V$_{3}$Ge on an AlGaSb$_{2}$ (001) substrate
functional: ML-r²SCAN
interface energy: 1.1 J/m²

Ti$_{2}$N on a H-terminated diamond (111) substrate
functional: ML-r²SCAN
interface energy: 1.4 J/m²

ReO3 on Ge(111)
functional: ML-r²SCAN
interface energy: -0.8 J/m²

PdBi$_{2}$ on a BAs (001) substrate
functional: ML-r²SCAN
interface energy: 0.6 J/m²

Sc$_{3}$Si$_{5}$ on an AlGaSb$_{2}$ (110) substrate
functional: ML-r²SCAN
interface energy: 0.4 J/m²

HfSi$_{2}$ on a 6H-SiC (000$\bar{1}$) substrate
functional: ML-r²SCAN
interface energy: 1.7 J/m²

TaB$_{2}$ on a 3C-SiC (110) substrate
functional: ML-r²SCAN
interface energy: 2.3 J/m²

Er$_{3}$Si$_{5}$ on a Ga$_{2}$AsSb (001) substrate
functional: ML-r²SCAN
interface energy: 0.2 J/m²

HfRh$_{3}$ on a CdSe (10$\bar{1}$0) substrate
functional: ML-r²SCAN
interface energy: 0.6 J/m²

YAg on a Ge (001) substrate
functional: ML-r²SCAN
interface energy: -1.2 J/m²

ScNi on SiGe(110)
functional: ML-r²SCAN
interface energy: -0.6 J/m²

YSi on a BAs (110) substrate
functional: ML-r²SCAN
interface energy: -0.2 J/m²

FeB$_{4}$ on a Si (001) substrate, with segregated Al
functional: ML-r²SCAN
interface energy: 1.3 J/m²

TaB on an AlGaSb$_{2}$ (110) substrate
functional: ML-r²SCAN
interface energy: 1.8 J/m²

CoSi$_{2}$ on an AlGaN$_{2}$ (10$\bar{1}$0) substrate
functional: ML-r²SCAN
interface energy: 1.9 J/m²

Pd$_{2}$Ge on a diamond (110) substrate
functional: ML-r²SCAN
interface energy: 4.8 J/m²

AuPb2 on InAs(001)
functional: ML-r²SCAN
interface energy: 0.5 J/m²

YB$_{12}$ on an InGaP$_{2}$ (110) substrate
functional: ML-r²SCAN
interface energy: 1.5 J/m²

In on a H-terminated diamond (110) substrate
functional: ML-r²SCAN
interface energy: -0.6 J/m²

Tb on a ZnO (0001) substrate
functional: ML-r²SCAN
interface energy: -7.1 J/m²

RhTe$_{2}$ on a Ge (111) substrate
functional: ML-r²SCAN
interface energy: 0.4 J/m²

CaBi$_{2}$ on a 3C-SiC (110) substrate
functional: ML-r²SCAN
interface energy: 1.9 J/m²

V$_{3}$B$_{2}$ on an O-terminated diamond (111) substrate
functional: ML-r²SCAN
interface energy: -4.5 J/m²

Au$_{3}$In on a 6H-SiC (0001) substrate
functional: ML-r²SCAN
interface energy: 1.4 J/m²